Estimates for ideal, clean interfaces

compound & functional & work of separation [J/m²] \\
\hline
P63/mmc Ti2GaN (10-11) deposited on Fm-3m Ir (111) & ML-estimated r²SCAN+rVV10 & 4.35 \\